Approximate values: calculated results with some random noise added.

The approximate r2SCAN+rVV10 with HSE06 band edges value of the n-type Schottky barrier for AgInTe2(110) (I-42d) covered by RuAl(110) (Pm-3m) (remark: this method failed a lab check: a barrier's change between two metals on one substrate) is about 0.1 eV.
In this work, the E_bind (B(N) (q = 0) + Be(B) (q = 0) ⇌ (B(N)-Be(B)) (q = 0), positive = bound) for a boron–beryllium defect pair (B(N)–Be(B)) in hexagonal BN at the approximate r²SCAN level is about 2.3 eV.
If you need the partition energy ΔE_part (Si0.75Ge0.25 − Si) for Li as an interstitial at the interface of Si0.75Ge0.25 on Si(110) (1.19×10¹⁴ per cm²) (remark: the alloy is an ordered stand-in), approximate HSE gives -0.14 eV.
Q: What is the approximate r²SCAN lowest energy found at a separation of 4.21 Å relative to the nearest-neighbor pair (charge state +2) for a gallium–gallium defect pair (Ga(Mg)–Ga(Mg)) in MgO? A: 0.0 eV.
Q: What is the approximate r²SCAN work of separation W_sep without relaxation for crystalline TiAlN2/Al2O3, interfacial oxygen 7 nm⁻² (remark: a learned potential made the glass)? A: 4.67 J/m².
The band offset VBM(SnO2) − VBM(SrO2) for P42/mnm SnO2(100) on I4/mmm SrO2(001), according to approximate r2SCAN+rVV10 with HSE06 band edges, is about -2.14 eV.
The approximate r2SCAN+rVV10 with HSE06 band edges result for the band offset VBM(PtTeSe) − VBM(PtSTe) of PtSTe on PtTeSe (remark: this method failed a lab check: barrier for holes) is about -0.64 eV.
Applied to Sb in place of Ge or Si at the interface of Ge on Si(001) (1.69×10¹⁴ per cm²), approximate r²SCAN gives the energy change on moving the impurity from bulk germanium to the interface as -0.16 eV.
For diffusion of the Al(C)-Va(C) complex in diamond-cubic C (q = -2, unpaired electrons: 1) (remark: The r2SCAN search in the smaller supercell gave a path whose top lies 0.2 eV above this path's highest saddle in that same cell), we find the approximate HSE 3D migration barrier to be about 7.2 eV.
As for migration of the zirconium interstitial in corundum Al2O3 (q = +4) (remark: 2 of the search's elastic bands or relaxations gave no result, which could hide a lower path), the 3D migration barrier with approximate r²SCAN comes out at 4.3 eV.
